compound; space group; method; bulk modulus B [GPa]
Y3Pd4Al2; C2/m, #12; ML-DFT-r2SCAN; 98
Ba2Sr12Ag4Pt9Au2; C2, #5; ML-DFT-r2SCAN; 47.0
LaNbVS; C222_1, #20; ML-DFT-r2SCAN; 98
Cu2FeRh9; P4/mmm, #123; ML-DFT-r2SCAN; 240
Sn7SrMn6O20; Cm, #8; ML-DFT-r2SCAN; 151
Pd4Cu3Te; Fmmm, #69; ML-DFT-PBEsol; 161
Ag2AuAl; F-43m; ML-DFT-r2SCAN; 124
Ba2PdZn2; C2/m, #12; ML-DFT-r2SCAN; 27.7